Predictions of a model fitted to DFT for real and hypothetical materials (not calculations)

[ML-r²SCAN+rVV10] SrHg(110) deposited on BiCuS2(001): shortest distance across = 2.7 Å